Estimates from a network trained on simulations for materials that may not exist (not calculations):

## Ga/InAlP2 (001) metal-semiconductor junction
ML-r²SCAN results
interface energy: 0.32 J m⁻²

## amorphous Nb70Ni30 oxide
ML-r2SCAN with HSE06's shift results
remark: a learned potential made the glass; this method failed a lab check
estimated band gap energy by the Tauc method: 4.09 eV

## Li3As2PSe6 (No. 2)
ML-r2SCAN and r2SCAN+rVV10 results
static relative permittivity: 10.9

## V4Mn3Ca3O16 (No. 5)
ML-r2SCAN+U results
bulk modulus B: 92 GPa

## 1L MoTe2 on an AuAl2 (111) electrode
ML-r2SCAN+rVV10 with HSE06 band edges results
remark: this method failed a lab check
φBn: 0.54 eV

## ZnCaGe3S8 (No. 2), neutral Ge vacancy defect, Ge-rich regime
ML-r²SCAN results
formation energy E_f: 2.42 eV

## Cr8B4Rh5 (No. 166)
ML-r²SCAN results
estimated energy band gap: 0.00 eV

## (111) Ti3Hf2GeO12 surface (No. 7)
ML-r²SCAN results
specific surface energy: 1.26 J m⁻²

## BeYKS3 (No. 63)
ML-r2SCAN+rVV10 results
electron band mass: 0.66 m_e

## crystalline Al3Re on an a-ZrO2 substrate
ML-r²SCAN results
remark: a learned potential made the glass; this method failed a lab check
effective work function: 3.66 eV

## TiO2 (Pbcn), (021) surface
ML-r²SCAN results
specific surface energy: 1.14 J m⁻²

## Mg2Sn (C2/m), (010) surface
ML-r²SCAN results
specific surface energy: 0.58 J m⁻²

## TiCa2O4 (No. 62), Cl incorporated on the O sublattice
ML-HSE06 results
remark: further charges may be stable
(+1/0) defect level above the top of the valence band: 4.30 eV

## Zn3MgSe4 (P-43m), Zn on Se's site
ML-DD-RSH-CAM results
remark: further charges may be stable
acceptor ionization energy (0/−1): 3.02 eV

## (10-14) Co3Ni2Ge surface (No. 164)
ML-RPBE results
ΔE_COOH* (RPBE): -0.70 eV

## Pd12Ti10ScY (No. 1)
ML-r2SCAN, quasi-harmonic to first order results
average linear CTE at room temperature (r2SCAN): 10.8 10⁻⁶/K

## (211) W2Mo2CH2 surface (No. 55)
ML-r²SCAN results
workfunction: 4.37 eV

## CaLaIn2 (Fm-3m), (100) surface
ML-r²SCAN results
workfunction: 3.45 eV

## CsSbH2Cl8 (No. 2), Sr incorporated on the Cs sublattice
ML-HSE06 results
remark: further charges may be stable
acceptor ionization energy (0/−1): 2.80 eV

## β-Co (111) on top of quartz-type AlAsO4 (0001)
ML-r2SCAN+rVV10 results
remark: this method failed a lab check
ideal work of separation: 1.29 J m⁻²

## PbCl2·H2O (No. 62)
ML-r2SCAN+rVV10 results
estimated energy band gap: 4.24 eV

## (001) Ga5Pd7 surface (No. 12)
ML-RPBE results
ΔE_OH* (RPBE): 0.17 eV

## Al3IrOs (No. 63)
ML-r²SCAN results
bulk modulus B: 218 GPa

## ZnPdGd (No. 62)
ML-PBEsol results
electrical resistivity at 300 K: 34.6 μΩ·cm

## Ni–Sc–Ge metallic glass (79 at.% Ni, 8 at.% Sc and 13 at.% Ge)
ML-r²SCAN results
remark: a learned potential made the glass
energy of formation: -0.16 eV atom⁻¹

## Sc2IrGe2 (P4/mbm)
ML-r²SCAN results
estimated energy band gap: 0.00 eV

## Sr3Bi6SbP2 (R3m)
ML-r2SCAN+rVV10 results
estimated energy band gap: 0.00 eV

## Rh3Ni3Nb2 (No. 65)
ML-r²SCAN results
elastic shear modulus: 116 GPa

## a-Al–As–Sb–Te (18 at.% Al, 7 at.% As, 14 at.% Sb and 61 at.% Te)
an ML model of a learned potential results
volumetric mass density: 5.26 g/cm^3

## La4AlSSe2 (P2/m)
ML-r2SCAN+rVV10 results
estimated energy band gap: 0.00 eV

## Ga2K4SiB2O12 (No. 8)
ML-r²SCAN results
hole eff. mass: 15.6 m_e

## Fe3La on an a-ZrO2 substrate
ML-r²SCAN results
remark: a learned potential made the glass; this method failed a lab check
effective work function: 3.60 eV